Properties predicted by machine learning.

ML-DFT-HSE06 run on CaC2O2N2H6I2 (space group P-1) finished: high-frequency dielectric constant = 2.88
ML-DFT-r2SCAN run on Cs3SnTe3 (space group C2/c) finished: r2SCAN electronic dielectric constant = 4.96
ML-r2SCAN and r2SCAN+rVV10 run on Ag10Si3S11 (space group P-3) finished: high-frequency dielectric constant = 6.74
ML-r2SCANh run on perovskite KTaO3 finished: high-frequency dielectric constant = 4.63
ML-DFT-HSE06 run on Ho2ZnO4 (space group Fd-3m) finished: high-frequency dielectric constant = 3.68
ML-DFT-HSE06 run on BaMgAg2F12 (space group Fmm2) finished: high-frequency dielectric constant = 2.88
ML-r2SCAN and HSE06 run on K3NaFeH6 (space group P21/c) finished: high-frequency dielectric constant = 2.90
ML-DFT-r2SCAN run on NaVF6 (space group R-3) finished: r2SCAN electronic dielectric constant = 2.30
ML-DFT-HSE06 run on Rb2In2B2P4O16(OH)2 (space group P-1) finished: high-frequency dielectric constant = 2.51
ML-r2SCAN and HSE06 run on ZnGaPtF8 (space group P-1) finished: high-frequency dielectric constant = 2.59
ML-r2SCANh run on Nb9Al2InO18 (space group P4212) finished: high-frequency dielectric constant = 7.61
ML-DFT-r2SCAN run on BiGaTeO6 (space group P312) finished: high-frequency dielectric constant = 4.66
ML-r2SCAN and r2SCAN+rVV10 run on RbCd4As3 (space group P4/mmm) finished: high-frequency dielectric constant = 11.0
ML-DFT-r2SCAN run on Sb4Te3S3 (space group Cm) finished: r2SCAN electronic dielectric constant = 21.7
ML-PBEsol+U run on BaRuPoO6 (space group P312) finished: high-frequency dielectric constant = 7.57
ML-r2SCANh run on K2CaTiO4 (space group Pmn21) finished: high-frequency dielectric constant = 2.66
ML-r2SCAN and r2SCAN+rVV10 run on LiLaI4 (space group P21/c) finished: high-frequency dielectric constant = 4.32
ML-DFT-HSE06 run on 4BS (Pb5O4(SO4)) finished: high-frequency dielectric constant = 4.38
ML-DFT-HSE06 run on NaCdSbS3 (space group C2/c) finished: high-frequency dielectric constant = 5.97
ML-DFT-r2SCAN run on NdSc(BH4)6 (space group P-1) finished: r2SCAN electronic dielectric constant = 2.76
ML-DFT-r2SCAN run on Zn4Te3Se (space group P-43m) finished: r2SCAN electronic dielectric constant = 7.45
ML-r2SCAN and HSE06 run on HfZrAg4SnPbS8 (space group Pmm2) finished: high-frequency dielectric constant = 9.1
ML-DFT-r2SCAN run on HfSn2O6 (space group Pmma) finished: r2SCAN electronic dielectric constant = 4.23
ML-HSE06+D3 run on PHfI (space group R3m) finished: high-frequency dielectric constant = 8.7
ML-HSE06, on the structure from r2SCAN run on Ca3U3Fe3O14 (space group Cmc21) finished: high-frequency dielectric constant = 4.78
ML-DFT-r2SCAN run on Ca3SiS5 (space group Pnma) finished: r2SCAN electronic dielectric constant = 4.66
ML-DFT-r2SCAN run on CaLa4Al2Co2O13 (space group P-1) finished: high-frequency dielectric constant = 5.70
ML-DFT-r2SCAN run on LiSbO2 (space group Pbcn) finished: r2SCAN electronic dielectric constant = 4.03
ML-DFT-HSE06 run on Si3Sn3Pb2O15 (space group P1) finished: high-frequency dielectric constant = 3.74
ML-DFT-HSE06 run on Al6Se6S2O (space group Cc) finished: high-frequency dielectric constant = 4.66
ML-DFT-HSE06 run on Tm2Mn(WO4)2(TeO3)2 (space group P-1) finished: high-frequency dielectric constant = 3.99
ML-DFT-r2SCAN run on LiHoCdP2 (space group P2/m) finished: r2SCAN electronic dielectric constant = 10.6